Estimates from a network trained on simulations:

orthorhombic Mg3Pt2Ga3 (Cmcm) by ML-DFT-r2SCAN -> plasma frequency 5.18 eV